Estimated by a model fitted to DFT

Formula  Space group  System  Theory  Remark  Result
argutite (germanium oxide)  -  Li–Na complex (Li_Ge–Na_i)  ML-HSE06  -  Eb (EF at the CBM, positive if bound) 2.02 eV
monoclinic zirconium oxide  P21/c  F–W complex (F_O–W_Zr)  ML-predicted HSE06  -  Eb (F_O• + W_Zr× → (F_O–W_Zr)•, positive if bound) 0.02 eV
2H-tungsten disulphide  -  F–Na complex (F_S–Na_i)  surrogate HSE06  shallow levels aren't counted  double donor level (2+/+) above Ev 0.18 eV
zinc-blende SiGe  -  F–N complex (F_i–N_i), compositionally ordered alloy  estimated HSE06  shallow levels aren't counted  transition level (0/2−) above Ev 0.98 eV
sapphire (aluminium oxide)  -  Mo–Li complex (Mo_Al–Li_i)  ML-predicted HSE06  shallow levels aren't counted  triple donor level (3+/2+) below Ec 5.88 eV
2H-molybdenum(IV) sulfide  -  vacancy–Ni complex (V_Mo–Ni_i)  estimated HSE06  shallow levels aren't counted  triple acceptor level (2−/3−) above Ev 1.41 eV
wurtzite zinc(II) oxide  P63mc  interstitial Cu diffusion, +2 charge state  ML-r2SCAN  -  migration barrier 0.53 eV
magnesia (MgO)  Fm-3m  F–Hf complex (F_O–Hf_Mg)  ML-HSE06  shallow levels aren't counted  donor level (+/0) above Ev 6.2 eV
hafnium orthosilicate (HfSiO4)  I41/amd  Cl–P complex (Cl_O–P_Si)  ML-predicted HSE06  shallow levels aren't counted  transition level (0/2−) above Ev 6 eV
wurtzite GaN  P63mc  C on N's site next to F on N's site  ML-HSE06  shallow levels aren't counted  transition level (+/−) below Ec 0.17 eV
wurtzite AlN  P63mc  As on N's site next to Ti on Al's site  estimated HSE06  shallow levels aren't counted  donor level (+/0) above Ev 3.54 eV
indium gallium zinc oxide (InGaZnO4)  P2/m  Al–Ca complex (Al_Zn–Ca_In), compositionally ordered alloy  ML-predicted HSE06  -  Eb (Al_Zn• + Ca_In× → (Al_Zn–Ca_In)•, positive if bound) 0.07 eV
zinc-blende ZnSe  F-43m  interstitial Mo diffusion, +1 charge state  surrogate r2SCAN  -  migration barrier 0.66 eV
4H-carborundum  -  C–Mn complex (C_i–Mn_i)  ML-predicted HSE06  shallow levels aren't counted  donor level (+/0) above Ev 2.09 eV
A-lanthanum(III) oxide  -  Ga–Ge complex (Ga_O–Ge_La)  surrogate HSE06  shallow levels aren't counted  triple acceptor level (2−/3−) above Ev 4.44 eV
fcc gold  Fm-3m  diffusion of the Sb_Au-V_Au complex  ML-estimated r2SCAN  -  migration barrier 0.64 eV
zinc-blende ZnS  F-43m  Ga on S's site next to Te on S's site  ML-predicted HSE06  -  Eb (Ga_S••• + Te_S× → (Ga_S–Te_S)•••, positive if bound) 0.32 eV
carbon (C)  Fd-3m  N–Sr complex (N_C–Sr_C)  ML-predicted HSE06  shallow levels aren't counted  acceptor ionization energy (0/−) 2.28 eV
Si  Fd-3m  Br migration by the interstitial mechanism, diamond-cubic, charge -1  surrogate HSE06  -  migration barrier 1.13 eV
hafnium zirconate (HfZrO4)  Pc  Cu–In complex (Cu_Hf–In_Hf), compositionally ordered alloy  ML-HSE06  shallow levels aren't counted  acceptor ionization energy (0/−) 0.96 eV
2H-tungsten(IV) selenide  P63/mmc  Mg–Cr complex (Mg_W–Cr_i)  ML-predicted HSE06  -  Eb (Mg_W′′ + Cr_i• → (Mg_W–Cr_i)′, positive if bound) 2.38 eV
HfO2  P21/c  B migration by the interstitial mechanism, monoclinic, charge -1  ML-predicted r2SCAN  -  migration barrier 1.75 eV
disilicon dinitride oxide (Si2N2O)  Cmc21  Cr–Si complex (Cr_i–Si_i)  ML-HSE06  shallow levels aren't counted  double acceptor level (−/2−) above Ev 5.75 eV
rutile titania  -  C–vacancy complex (C_Ti–V_O)  ML-estimated HSE06  -  Eb (EF at midgap, positive if bound) 0.84 eV